formula & symmetry & theory & result \\
\hline
Ga1 Nb3 Ni1 Pt1 Zr3 & P6̄, no. 174 & ML-r2SCAN meta-GGA & lowest plasma frequency 1.9 eV \\
Al1 Fe1 P2 S6 & C2, no. 5 & ML-r2SCAN+rVV10 and r2SCAN & hole polaron binding 47 meV \\
As2 Mn2 O8 Ra1 & P3̄, no. 147 & ML-r2SCAN+U & volume 17 Å³/atom \\
K3CrF6 & Fm-3m & ML-r2SCAN+U+rVV10 & electron density of states mass 7 m_e \\
Dy1 Na1 S2 & R3̄m, no. 166 & ML-r2SCAN meta-GGA & birefringence 0.27 \\
Au8 Ga12 Sn1 Y3 & P3, no. 143 & ML-r2SCAN meta-GGA & states at the Fermi level 0.31 per eV per atom \\
Ni1 O3 Pd1 & R3c, no. 161 & ML-r2SCAN+U & largest atomic moment 1.6 μB \\
Ba3 Ca1 O12 Ti4 & C2, no. 5 & ML-r2SCAN + SOC & valence spin splitting 0.0 meV \\
Al2 Au3 Pt4 Sc6 & Fmmm, no. 69 & ML-r2SCAN meta-GGA & cohesive energy with spin-orbit coupling 5.2 eV/atom \\
Nb1 Rh2 Ta1 & P4/mmm, no. 123 & ML-r2SCAN meta-GGA & width of hyperbolic range 0.00 eV \\
As3 In1 S6 & P2₁/m, no. 11 & ML-r2SCAN+rVV10 & electron density of states mass 0.8 m_e \\
Mo15 Ru1 W16 & Cm, no. 8 & ML-r2SCAN meta-GGA & sunlight absorbed by an opaque piece 36 % \\